# Values estimated by a neural network for known or invented materials (not simulated directly)

Crystal & Space group & Functional & Elastic stiffness C11 [GPa] \\
\hline
Ir2S3N3 & Pbca & ML-r2SCAN & 221 \\
C13H10PbFNO5 & P-1 & ML-r²SCAN+rVV10 & 30 \\
SnHf3Ca4Ba2O14 & Pc & ML-r2SCAN & 245 \\
NiAu2GaO4 & P-3m1 & ML-r²SCAN+U & 244 \\
In20V2Pr & Fd-3m & ML-r2SCAN & 92 \\
Y3Ta3P3IrRu8 & Amm2 & ML-r2SCAN & 342 \\
Pd2Ti4La & Cmmm & ML-r2SCAN & 146 \\
Ru2IrSn8Al18La8 & P3 & ML-r2SCAN & 132 \\
SnPd2MgAs & P4/nmm & ML-r2SCAN & 124 \\
AuPtAgZrMg3 & F-43m & ML-r2SCAN & 140 \\
AlScNa2Se4 & I-4 & ML-r²SCAN+rVV10 and r²SCAN & 47 \\
Ag4LaSr2Ca & R-3m & ML-r2SCAN & 60 \\
AlMn8W3 & P3m1 & ML-r2SCAN & 280 \\
Ga2Pt2CaBa & P-3m1 & ML-r2SCAN & 113 \\
LaTi2GeIn & I4mm & ML-r2SCAN & 128 \\
CaGeWO6 & P-31c & ML-r2SCAN & 275 \\